Machine-learning estimates for possibly hypothetical materials

formula, space group, method, remark, result
Ac4N2Se3, No. 12, ML-r²SCAN, without LO-TO splitting, highest optical phonon frequency at Γ 500 cm-1
K2Sc2TaAgTeS6, P-1, ML-r2SCAN and r2SCAN+rVV10, -, ion-clamped dielectric constant 7.16
TmScS3, Pnma, ML-r2SCAN+rVV10, -, heat of formation -2.33 eV/atom
RuAl (110)/BaSO4 (001) interface, -, ML-r2SCAN+rVV10 with HSE06 band edges, -, barrier height Φ_Bn 3.86 eV
ZnSe (001)–PdTe interface, -, ML-r²SCAN, -, interfacial energy 0.74 J/m^2
In2O3 on top of Si, -, ML-r2SCAN with hybrid band edges, a learned potential made the glass; this method failed a lab check, electron tunneling barrier -1.58 eV
Zr9Te2, No. 55, ML-r²SCAN, -, heat of formation -0.38 eV/atom
C14H17NO3S, No. 4, ML-r2SCAN+rVV10, -, m_e* 6.7 m0